Rough figures, taken from calculations and perturbed at random

approximate r2SCAN gives interstitially diffusing Ru in the +1 charge state in wurtzite AlN (unpaired electrons: 1) (remark: r2SCAN's barrier changed by +0.38 eV from the smaller supercell to the larger, so it may not be converged in the cell's size; The lowest form's or the saddle's largest moves, in the smaller cell and then in HSE06, add up to over 0.8 Å, so HSE06's value is less sure) a migration barrier (within the (0 0 1) plane) of 1.32 eV. approximate HSE06 gives Sc on the Zn site paired with a Zn vacancy in the -1 charge state in zinc-blende ZnSe a migration energy (in all three dimensions) of 1.18 eV. approximate r2SCAN gives Al_Hf + V_Hf complex with charge -5 in HfO2 (polar orthorhombic) (remark: The guest and the vacancy have formal charges of one sign, so they may repel, and be kept together only by the definition) an activation energy for migration (along [0 0 1]) of 2.25 eV.